# ML estimates (not calculations)

Calculations on Ba₃Sr₄Zn₂Cd₃O₁₂(112̄) surface (P1̄) with ML-r²SCAN yield a surface energy per unit area of 0.83 J/m^2.
Calculations on P₁₄H₁₇Cl₃GaN₂O₂ (P1̄) with ML-r2SCAN+rVV10 yield a heat of formation of -0.40 eV per atom.